# Properties predicted by machine learning for possibly hypothetical materials

ML-r2SCAN run on Sc₂SiSe (R3̄m, No. 166) finished: volume per atom = 21 Å³ per atom
ML-r²SCAN+rVV10 run on glassy Si₂₉Sb₂₁Ga₂₁Se₂₉ (remark: a learned potential made the glass) finished: average CN = 3
ML-r2SCAN run on K₂HoWO₄(AsO₄) (Ibca, No. 73) (remark: 4f levels left out) finished: estimated smallest direct gap including spin–orbit coupling (SOC) = 5.0 eV
ML-r2SCAN run on MgZr₆S₁₂ (C2/m, No. 12) finished: imaginary part of the dielectric constant at a wavelength of 633 nm = 1
ML-r2SCAN run on ScY₂Ag (I4/mmm, No. 139) finished: transverse sound velocity = 2.4 km/s
ML-r²SCAN+rVV10 run on Cu₂Al₂Te₃S (C2, No. 5) finished: specific heat at constant volume at 298 K = 0.31 J g⁻¹ K⁻¹
ML-r²SCAN+rVV10 and r²SCAN run on KB₃Se₅ (P2₁2₁2, No. 18) finished: thin-film piezo coefficient e31f (max.) = 0.17 C/m²
ML-r2SCAN run on Hf4GeSiC2 (P4mm) finished: bandgap calculated with spin–orbit coupling (SOC) = 0.0 eV
ML-r2SCAN run on TiRhPtSb (P1, No. 1) finished: smallest eigenvalue of the unscreened plasma frequency tensor = 1.3 eV
ML-r²SCAN+rVV10 run on CsCdScS₃ (Cmcm, No. 63) finished: electron effective mass for density of states calculations = 3 mₑ
ML-r2SCAN run on UPt₂ZnGa (I4̄m2, No. 119) finished: negative of the ratio of the real to the imaginary part of the permittivity at 633 nm = 0.3
ML-r2SCAN run on Y₁₁Zn₅Ni₃₅Pd₁₆ (P4/mmm, No. 123) finished: spin-orbit-corrected cohesive energy E_coh = 4.5 eV atom⁻¹